* BaGeS2 [P21/c, no. 14], at 300 K: ML-r2SCAN+rVV10 isotopically pure lattice thermal conductivity 1.27 W/(m K)
* K16Pb2Au6O7 [I213, no. 199]: ML-DFT-r2SCAN mean lattice thermal conductivity with one isotope of each element at 300 K by the Boltzmann equation in r2SCAN 0.43 W/(m K)
* CaMgF4 [Pbcn, no. 60], at 300 K: ML-DFT-r2SCAN isotopically pure lattice thermal conductivity 4.6 W/(m K)
* BaRh4S8 [P-1], at 300 K: ML-DFT-r2SCAN isotopically pure lattice thermal conductivity 4.7 W/(m K)
* Mg7GeN6 [Ibam, no. 72]: ML-DFT-r2SCAN mean lattice thermal conductivity with one isotope of each element at 300 K by the Boltzmann equation in r2SCAN 8.2 W/(m K)
* CaZn2O3 [Immm, no. 71]: ML-DFT-r2SCAN mean lattice thermal conductivity with one isotope of each element at 300 K by the Boltzmann equation in r2SCAN 5.2 W/(m K)
* DyTmO3 [Pnma, no. 62], at 300 K: ML-DFT-r2SCAN isotopically pure lattice thermal conductivity 1.82 W/(m K)
* Na15AlAg10S13 [Fddd, no. 70], at 300 K: ML-DFT-r2SCAN isotopically pure lattice thermal conductivity 0.71 W/(m K)